Estimates, from a fitted model

Columns: ML-estimated melting point [kelvins]; ML-estimated thermal expansion coefficient α [10⁻⁶/K]; ML-estimated atomic volume Ω [Å³]
Cl22 Rb6 Te3 Ti1, 712, 37.6, 30
calcium terbium bismuth oxide CaTb2Bi2O7, 1602, 9.8, 15.2
bismuth chloride BiCl5 [I4/m, #87], 385, 31.3, 30
Rb2Pb3 [I4/mmm], 740, 32.5, 42
Os-Gd compound OsGd2, 1521, 10.6, 25
rubidium europium iodide Rb3EuI6, 839, 31.6, 49
iron silver fluoride Fe2Ag3F9, 842, 16.7, 13.3
Tb-In-Fe compound Tb26In9Fe8, 1194, 12.1, 26
Mn-Co compound MnCo, 1772, 10.2, 11.8
Al-Cr-Pd compound AlCrPd, 1575, 13.0, 14.4
Be2GeS4 [I-42m], 1490, 8.6, 17.6
Cu6S, 1166, 16.3, 12.9
aluminum nickel sulfide Al2Ni3S2, 1223, 14.4, 13.9
Sr2ZnCl6, 896, 24.4, 26
Be1 Sb2 Si1, 1202, 5.6, 24